Learned estimates of DFT results for possibly hypothetical materials (not simulated directly)

We ran ML-RPBE on the (1 0 0) surface of PdAsP (P2₁3) and found that its RPBE-calculated adsorption energy E_ads for OH is -0.03 eV.
We ran an ML model of the study of adsorption in HSE06+D4 (starting from r2SCAN's structures) on the (10-1) surface of Fe3PdAs4 (Pm) and found that its H adsorption energy (HSE06+D4) is -0.26 eV.
When the (0 0 1) surface of TiCo₆Zn₅ (P4mm) is calculated with ML-RPBE, the RPBE-calculated adsorption energy E_ads for CH₃ is 0.82 eV.
We ran ML-r²SCAN on the (11-21) surface of ErAgGe (P-62m) and found that its E_ads of NH₃ (r2SCAN) is -1.32 eV.
We ran an ML model of the study of adsorption in HSE06 (starting from r2SCAN's structures) on the (1 3 1) surface of TcIr₈Tl (Cmmm) and found that its HSE06 adsorption energy of CH₃ is 0.39 eV.
We ran an ML model of the study of adsorption in HSE06 (starting from r2SCAN's structures) on the (0 0 1) surface of YTi₂N (C2/m) and found that its hydrogen adsorption energy calculated with the HSE06 hybrid functional is -1.37 eV.
When the (110) surface of Y3ZrGe2C2 (F-43m) is calculated with ML-RPBE, the adsorption energy of atomic nitrogen at the GGA-RPBE level is -1.52 eV.
We ran ML-RPBE on the (1 1 0) surface of Mg₂FeGa (Fm-3m) and found that its adsorption energy of atomic oxygen at the GGA-RPBE level is -1.40 eV.
When the (110) surface of CdH18C8N4 (I-42d) is calculated with ML-RPBE, the adsorption energy of atomic chlorine at the GGA-RPBE level is 0.27 eV.
When the (10-1) surface of HfZr2Ge2 (C2/c) is calculated with ML-r²SCAN, the ΔE_O* (r2SCAN) is -3.22 eV.
When the (1 0 1) surface of ZrPt₂Al₄ (I4/mmm) is calculated with ML-r²SCAN, the ΔE_F* (r2SCAN) is -2.01 eV.
When the (1 1 0) surface of ScZnIn (F-43m) is calculated with an ML model of the study of adsorption in HSE06+D4 (starting from r2SCAN's structures), the Cl adsorption energy (HSE06+D4) is -2.68 eV.